Learned estimates of DFT results for possibly hypothetical materials (not simulated directly).

Compound; Method; Remark; Result
amorphous Sb67Al18La8Si7 oxide; ML-hybrid DFT (HSE06); a learned potential made the glass; estimated E_g (with band tails) 3.9 eV
melt-quenched amorphous gallium-silicon-selenium (16 at.% Ga, 20 at.% Si and 64 at.% Se); ML-r²SCAN+D3; a learned potential made the glass; estimated bandgap energy with band tails omitted 2.1 eV
melt-quenched amorphous Ga₂₀.₃La₁₅.₂Al₆.₈O₄₆.₂N₁₁.₅; ML-hybrid DFT (HSE06); a learned potential made the glass; estimated E_g (with band tails) 3.8 eV
amorphous As61Al39 oxide; ML-DFT (r2SCAN); a learned potential made the glass; estimated E_g (with band tails) 3.5 eV
amorphous Si79Y21 oxide; ML-hybrid DFT (HSE06); a learned potential made the glass; estimated E_g (with band tails) 5.9 eV
amorphous Ta44Si39Y15Sc2 oxynitride with 39% N; ML-DFT (r2SCAN); a learned potential made the glass; estimated E_g (with band tails) 2.6 eV
melt-quenched amorphous germanium-arsenic-tellurium (42 at.% Ge, 13 at.% As and 45 at.% Te); ML-hybrid DFT (HSE06); a learned potential made the glass; estimated bandgap energy with band tails omitted 1.3 eV
melt-quenched amorphous Nb/Sc-doped SiO₂ (15 cation % Nb and 6 cation % Sc); ML-DFT (r2SCAN); a learned potential made the glass; estimated E_g (with band tails) 3.7 eV
amorphous Mg55Ge45 oxide; ML-hybrid DFT (HSE06); a learned potential made the glass; estimated E_g (with band tails) 4.6 eV
melt-quenched amorphous (Ti₀.₆₃Si₀.₃₇)O₂; ML-hybrid DFT (HSE06); a learned potential made the glass; estimated E_g (with band tails) 4.2 eV
amorphous Si68Ti16Y16 oxide; ML-DFT (r2SCAN); a learned potential made the glass; estimated E_g (with band tails) 3.4 eV
melt-quenched amorphous gallium-silicon-antimony-selenium (9 at.% Ga, 8 at.% Si, 13 at.% Sb and 70 at.% Se); ML-r²SCAN+D3; a learned potential made the glass; estimated bandgap energy with band tails omitted 1.4 eV
melt-quenched amorphous Al-doped SiO₂ (20 cation % Al); ML-DFT (r2SCAN); a learned potential made the glass; estimated E_g (with band tails) 5.0 eV
melt-quenched amorphous Y-doped SiO₂ (13 cation % Y); ML-hybrid DFT (HSE06); a learned potential made the glass; estimated E_g (with band tails) 6.1 eV
amorphous La31Sb28Al22Y19 oxide; ML-hybrid DFT (HSE06); a learned potential made the glass; estimated E_g (with band tails) 4.6 eV
amorphous Sb59Al41 oxide; ML-DFT (r2SCAN); a learned potential made the glass; estimated E_g (with band tails) 2.7 eV